Formula & Functional & Interfacial energy [J m⁻²] \\
\hline
CuAl$_2$/In$_2$AsP(110) & ML-r²SCAN & 0.74 \\
Nb on N-terminated diamond(001) & ML-r²SCAN & 1.66 \\
Y$_5$Si$_3$/α-Ga$_2$O$_3$(0001) & ML-r²SCAN & -5.05 \\
NiGe/InAlP$_2$(001) & ML-r²SCAN & 1.00 \\
Ta$_3$B$_4$/AlGaSb$_2$(001) & ML-r²SCAN & 1.54 \\
Cr3Si on Ga2AsSb(110) & ML-r²SCAN & 1.99 \\
Pt$_2$Ge/β-Ga$_2$O$_3$(100) & ML-r²SCAN & 1.52 \\
Hf/3C-SiC(110) & ML-r²SCAN & 0.55 \\
NiAl/InP(110) & ML-r²SCAN & 1.23 \\
WC/ZnS(110) & ML-r²SCAN & 2.45 \\
ErAu/InGaAs$_2$(001) & ML-r²SCAN & -0.42 \\
Ti$_5$Sn$_3$/4H-SiC(000$\bar{1}$) & ML-r²SCAN & 1.39 \\
LaZn$_5$/SiGe(110) & ML-r²SCAN & 0.57 \\
Zr$_5$Te$_4$/GaAs(001) & ML-r²SCAN & 0.19 \\
NiZn/6H-SiC(000$\bar{1}$) & ML-r²SCAN & 1.36 \\
Ta$_3$Sn/4H-SiC(000$\bar{1}$) & ML-r²SCAN & 1.49 \\